Surrogate-model predictions

Crystal & Symmetry & System & Functional & Remark & Result \\
\hline
monoclinic zirconia & #14 & Ti–Se complex (TiZr–SeO) & estimated HSE06 & shallow levels aren't counted & transition level above valence band (+6/+4) 0.4 eV \\
C-type yttrium oxide & - & Zr–Te complex (ZrY–TeO) & ML-predicted HSE06 & shallow levels aren't counted & transition level above valence band (+3/+1) 1.38 eV \\
α-quartz SiO2 & P3221 & Ga on Si's site next to Y on Si's site & ML-HSE06 & shallow levels aren't counted & transition level above valence band (0/-1) 1.96 eV \\
zinc-blende Si$_{0.5}$Ge$_{0.5}$ & - & vacancy–S complex (VGe–SGe), an ordered alloy & ML-predicted HSE06 & shallow levels aren't counted & transition level above valence band (-1/-2) 1 eV \\
β-Ga2O3 & C2/m & Cl on O's site next to Nb on Ga's site & ML-HSE06 & shallow levels aren't counted & transition level above valence band (+2/+1) 3.01 eV \\
wurtzite gallium nitride & - & Te–Li complex (TeN–LiGa) & ML-predicted HSE06 & shallow levels aren't counted & transition level above valence band (+2/+1) 0.85 eV \\
InGaZnO$_{4}$ (IGZO) & #10 & O–Lu complex (OGa–LuIn), an ordered alloy & estimated HSE06 & shallow levels aren't counted & transition level above valence band (+1/0) 2.12 eV \\
rutile TiO2 & P42/mnm & F on O's site next to interstitial C & estimated HSE06 & shallow levels aren't counted & transition level above valence band (+1/0) 2.89 eV \\
α-beryllium oxide & - & C–vacancy complex (C$_{\mathrm{i}}$–v$_{\mathrm{O}}$) & ML-predicted HSE06 & shallow levels aren't counted & transition level above valence band (0/-1) 6.33 eV \\
4H-silicon carbide & #186 & Sb–C complex (SbSi–CSi) & surrogate HSE06 & shallow levels aren't counted & transition level above valence band (+1/-1) 3.12 eV \\
rutile tin dioxide & #136 & F–C complex (FO–CO) & ML-predicted HSE06 & shallow levels aren't counted & transition level above valence band (+7/+5) 0.83 eV \\
diamond (carbon) & - & Cl–Ge complex (Cl$_{\mathrm{i}}$–Ge$_{\mathrm{C}}$) & estimated HSE06 & shallow levels aren't counted & transition level above valence band (+1/0) 2.88 eV \\